Estimates from a network trained on simulations for known or invented materials:

At the ML-r2SCAN level, Y10Tm5Ge20Ir11 in C222 (remark: probably metallic, and in good metals electrons carry most of the heat) shows a minimum lattice thermal conductivity κ_min of 0.72 W m-1 K-1.

At the ML-r²SCAN+rVV10 level, monoclinic AgTe2Se6 in C2/m (remark: probably metallic, and in good metals electrons carry most of the heat) shows a minimum lattice thermal conductivity κ_min of 0.35 W m-1 K-1.

At the ML-r2SCAN level, tetragonal AlV2Pd9 in P4/mmm (remark: probably metallic, and in good metals electrons carry most of the heat) shows a minimum lattice thermal conductivity κ_min of 1.0 W m-1 K-1.

According to ML-r2SCAN, YIn2Cu2 in P6/mmm (remark: probably metallic, and in good metals electrons carry most of the heat) has a minimum lattice thermal conductivity κ_min of 0.69 W m-1 K-1.

According to ML-r2SCAN, tetragonal Sr2TiPt7As3 in I-4m2 (remark: probably metallic, and in good metals electrons carry most of the heat) has a minimum lattice thermal conductivity κ_min of 0.61 W m-1 K-1.

At the ML-r2SCAN level, hexagonal SrPt2Au3 in P6/mmm (remark: probably metallic, and in good metals electrons carry most of the heat) shows a minimum lattice thermal conductivity κ_min of 0.54 W m-1 K-1.

According to ML-r2SCAN, orthorhombic SrAu2Sb in Cmcm (remark: probably metallic, and in good metals electrons carry most of the heat) has a minimum lattice thermal conductivity κ_min of 0.38 W m-1 K-1.

According to ML-r2SCAN, tetragonal Ca2Ir4Ni3Si in P-4m2 (remark: probably metallic, and in good metals electrons carry most of the heat) has a minimum lattice thermal conductivity κ_min of 0.8 W m-1 K-1.

According to ML-r²SCAN+rVV10, orthorhombic La4I2Cl5 in Immm (remark: probably metallic, and in good metals electrons carry most of the heat) has a minimum lattice thermal conductivity κ_min of 0.37 W m-1 K-1.

According to ML-r²SCAN+rVV10, tetragonal La2NiInBi in P4/mmm (remark: probably metallic, and in good metals electrons carry most of the heat) has a minimum lattice thermal conductivity κ_min of 0.47 W m-1 K-1.

At the ML-r2SCAN level, monoclinic Tb2CuSi in P2_1/m (remark: probably metallic, and in good metals electrons carry most of the heat) shows a minimum lattice thermal conductivity κ_min of 0.62 W m-1 K-1.

According to ML-r2SCAN, SrCaTa2Be2 in P4/nmm (remark: probably metallic, and in good metals electrons carry most of the heat) has a minimum lattice thermal conductivity κ_min of 0.52 W m-1 K-1.

According to ML-r²SCAN+rVV10, C2H4O2N2 in P21/c has a minimum lattice thermal conductivity κ_min of 1.4 W m-1 K-1.

According to ML-r2SCAN, Cr4In11 in P-1 (remark: probably metallic, and in good metals electrons carry most of the heat) has a minimum lattice thermal conductivity κ_min of 0.53 W m-1 K-1.

At the ML-r2SCAN level, Y2ZrPdCu2Al3 in P4/mmm (remark: probably metallic, and in good metals electrons carry most of the heat) shows a minimum lattice thermal conductivity κ_min of 0.9 W m-1 K-1.

According to ML-r²SCAN+rVV10, monoclinic Cd7Bi4S in C2/m (remark: probably metallic, and in good metals electrons carry most of the heat) has a minimum lattice thermal conductivity κ_min of 0.31 W m-1 K-1.